Estimates, from a fitted model

# ML-estimated fundamental band gap [eV]; ML-estimated highest Raman-active frequency [cm⁻¹]; ML-estimated formation enthalpy [eV/atom]; ML-estimated Young modulus [GPa]
As2Se1.5S1.5 2.07 350 -0.17 30.3
Tb(LiO)3 5.86 650 -2.76 159
Cu0.9Mn0.1O 1.51 600 -0.90 102
Fe3VS2O11 2.20 1200 -1.74 95
HfGeS3 1.68 360 -1.20 52
Ge2Te7Al2 0.73 370 -0.33 32.0
Pb0.9Cu0.1S 0.87 270 -0.49 46.1
HgH 2.42 1000 0.18 21.3
Si0.1Ru0.9O2 0.65 820 -1.27 247
Ti0.7Ru0.3S1.96 (Pa-3) 0.50 410 -1.15 80
InGaCu0.2Zn0.8O4 (R-3m) 3.12 700 -1.97 173
Zn2SnSiAs4 1.29 390 -0.26 96
Sc0.2Ga0.8N 3.56 720 -0.96 229
Pt0.9Zn0.1Se2 0.87 240 -0.38 74
Dy(AlS2)3 2.90 490 -1.60 76
Cu0.96Ga0.04O 1.56 590 -0.83 98